Machine-learning estimates, not calculations

Q: What does ML-predicted r2SCAN+rVV10 give for tetragonal titanium diantimonide (101) on a trigonal MgAl₂C₂(0001) substrate (remark: this method failed a lab check: work of separation)?
A: The work of separation is 1.1 J/m².

Q: What does ML-predicted r2SCAN+rVV10 give for trigonal dititanium oxide (101̄0) on an orthorhombic platinum silicide (011) substrate?
A: The work of separation is 4 J/m².

Task: estimate the ML-predicted r2SCAN+rVV10 result for cubic TbHg(110) on a spinel zinc thioaluminate (110) substrate (remark: this method failed a lab check: work of separation).
Answer: work of separation 1.7 J/m²

Task: estimate the ML-predicted r2SCAN+rVV10 result for cubic calcium selenide (100) on a hexagonal silicon nitride (101̄0) substrate.
Answer: work of separation 1.2 J/m²

Task: estimate the ML-predicted r2SCAN+rVV10 result for tantalum nitride (112̄0) (P6̄m2) on a tetragonal Ba₂HfS₄(001) substrate (remark: this method failed a lab check: work of separation).
Answer: work of separation 1.9 J/m²

Task: estimate the ML-predicted r2SCAN+rVV10 result for hexagonal PtSn(101̄0) on a B2 HoRh(110) substrate.
Answer: work of separation 2.3 J/m²

Q: What does ML-predicted r2SCAN+rVV10 give for palladium(111) on top of Zr-terminated 211 MAX-structured zirconium tin carbide (0001) (remark: this method has passed no lab check, and failed one on pairs that react)?
A: The work of separation is 5.3 J/m².

Q: What does ML-predicted r2SCAN+rVV10 give for bcc lithium(110) on a cubic TbHg(111) substrate?
A: The work of separation is 1.5 J/m².

Q: What does ML-predicted r2SCAN+rVV10 give for hexagonal titanium(0001) on a monoclinic Co₂Al₉(001) substrate?
A: The work of separation is 4.3 J/m².

Q: What does ML-predicted r2SCAN+rVV10 give for cubic ScPtSb(100) on a tetragonal AgLaOS(001) substrate?
A: The work of separation is 1.5 J/m².

Q: What does ML-predicted r2SCAN+rVV10 give for hexagonal calcium monophosphide (101̄0) on a hexagonal zinc oxide (112̄0) substrate?
A: The work of separation is 1.7 J/m².

Q: What does ML-predicted r2SCAN+rVV10 give for Fm-3m LiCl(100) on P41212 SiO2(001)?
A: The work of separation is 1.2 J/m².

Q: What does ML-predicted r2SCAN+rVV10 give for P-6m2 NbN(10-10) on P-4m2 AlGaAs2(100) [zincblende (110)] (remark: this method failed a lab check: work of separation)?
A: The work of separation is 1.1 J/m².

Task: estimate the ML-predicted r2SCAN+rVV10 result for body-centered tetragonal indium(110) on a cubic Co₂MnGa(110) substrate.
Answer: work of separation 2.2 J/m²

Q: What does ML-predicted r2SCAN+rVV10 give for anti-ThCr2Si2-type La₂BiO₂(101) on a tetragonal Hf₃Si₂(110) substrate?
A: The work of separation is 2.5 J/m².

Task: estimate the ML-predicted r2SCAN+rVV10 result for cubic thorium mononitride (100) on a rhombohedral sodium nitrate (101̄4) substrate (remark: this method failed a lab check: work of separation).
Answer: work of separation 3 J/m²

Q: What does ML-predicted r2SCAN+rVV10 give for L12 NbIr₃(100) on an orthorhombic sodium pentasulfide (110) substrate (remark: this method failed a lab check: work of separation)?
A: The work of separation is 2.9 J/m².

Q: What does ML-predicted r2SCAN+rVV10 give for hexagonal Zr₅Al₃C(101̄0) on a cubic holmium monotelluride (100) substrate?
A: The work of separation is 1.6 J/m².

Task: estimate the ML-predicted r2SCAN+rVV10 result for lead(111) on top of V-terminated A15-structured trivanadium silicide (111) (remark: this method has passed no lab check, and failed one on pairs that react).
Answer: work of separation 2.4 J/m²

Q: What does ML-predicted r2SCAN+rVV10 give for tetragonal tantalum phosphide (103) on a hexagonal Ta₂GaC(0001) substrate?
A: The work of separation is 4.2 J/m².

Q: What does ML-predicted r2SCAN+rVV10 give for cubic PtSn₂(110) on a rhombohedral RbLaO₂(101̄4) substrate (remark: this method failed a lab check: work of separation)?
A: The work of separation is 0.7 J/m².

Q: What does ML-predicted r2SCAN+rVV10 give for Fm-3m CaF2(110) on Fm-3m Cs2TeCl6(110)?
A: The work of separation is 0.2 J/m².

Task: estimate the ML-predicted r2SCAN+rVV10 result for orthorhombic aluminum tantalate (010) on a cubic lead telluride (100) substrate.
Answer: work of separation 0.7 J/m²

Q: What does ML-predicted r2SCAN+rVV10 give for I4/mmm WSi2(001) on Fm-3m HgF2(100) (remark: this method failed a lab check: work of separation)?
A: The work of separation is 3.5 J/m².

Q: What does ML-predicted r2SCAN+rVV10 give for hexagonal NbAu₂(101̄1) on a monoclinic tantalum diarsenide (201̄) substrate?
A: The work of separation is 2.5 J/m².

Q: What does ML-predicted r2SCAN+rVV10 give for beryllium(0001) on top of TiAl-terminated antiperovskite-structured Ti₃AlN(001) (remark: this method has passed no lab check, and failed one on pairs that react)?
A: The work of separation is 2.9 J/m².

Q: What does ML-predicted r2SCAN+rVV10 give for R-3m Bi(01-12) on Fm-3m ScS(100)?
A: The work of separation is 0.8 J/m².

Task: estimate the ML-predicted r2SCAN+rVV10 result for hexagonal molybdenum monocarbide (112̄0) on a rhombohedral RbHoSe₂(101̄4) substrate (remark: this method failed a lab check: work of separation).
Answer: work of separation 1.1 J/m²

Q: What does ML-predicted r2SCAN+rVV10 give for marcasite-type nickel diantimonide (010) on a hafnium oxide (011) (Pbca) substrate (remark: this method failed a lab check: work of separation)?
A: The work of separation is 0.7 J/m².

Q: What does ML-predicted r2SCAN+rVV10 give for orthorhombic Zr₃AlN(001) on a hexagonal Ta₂GaC(0001) substrate?
A: The work of separation is 3.9 J/m².

Task: estimate the ML-predicted r2SCAN+rVV10 result for rhombohedral Bi₂Te₂Se(0001) on a hexagonal zinc sulfide (0001)A [4H polytype] substrate.
Answer: work of separation 0.3 J/m²

Q: What does ML-predicted r2SCAN+rVV10 give for monoclinic Nb₂Se(001) on a rhombohedral copper gallium oxide (112̄0) substrate (remark: this method failed a lab check: work of separation)?
A: The work of separation is 1 J/m².